Surrogate-model predictions

silicon, substitutional Ag dopant next to a substitutional Te dopant by surrogate HSE06 (remark: shallow levels aren't counted) → transition level above valence band (+1/0) 0.41 eV
beta-Ga2O3 (C2/m), Na on Ga's site next to W on Ga's site by surrogate HSE06 (remark: shallow levels aren't counted) → transition level above valence band (+2/+1) 0.44 eV
monoclinic hafnia, interstitial H atom next to an interstitial Na atom by estimated HSE06 (remark: shallow levels aren't counted) → transition level above valence band (+2/0) 3.74 eV
magnesia, interstitial Cu atom next to an interstitial H atom by ML-HSE06 (remark: shallow levels aren't counted) → transition level above valence band (0/-2) 6.39 eV
rhombohedral LaAlO3 (R-3c), C on La's site next to C on La's site by ML-estimated HSE06 (remark: shallow levels aren't counted) → transition level above valence band (+4/+2) 0.41 eV
alpha-aluminum oxide, C substituting for O next to an interstitial Li atom by surrogate HSE06 (remark: shallow levels aren't counted) → transition level above valence band (+4/+3) 1.78 eV
gallium(III) nitride, F substituting for N next to P substituting for Ga by ML-estimated HSE06 (remark: shallow levels aren't counted) → transition level above valence band (+4/+2) 1.15 eV
α-quartz silicon dioxide (P3221), interstitial F atom next to a native O interstitial by estimated HSE06 (remark: shallow levels aren't counted) → transition level above valence band (0/-1) 3.04 eV